# Approximate values from a learned model for possibly hypothetical materials

[ML-r²SCAN+rVV10] Ca₃Rb₄Br₁₀(211) surface (I4/mmm), from the bulk band edges: ionization potential (IP) = 6.5 eV
[ML-r²SCAN+U] FeCsSi₂O₆ (C2/c): estimated band gap Eg = 2.9 eV
[ML-r²SCAN+rVV10 with HSE06 band edges] hexagonal CdSe(101̄0)/cubic BaO(100) stack: valence band discontinuity ΔEv (positive if higher in CdSe) = 0.2 eV
[ML-r²SCAN with HSE06 band edges] Sr₂BN₂F (Pnma), Si-for-N substitution (Si_N) (remark: further charges may be stable): (0/-1) defect level above the top of the valence band = 1.9 eV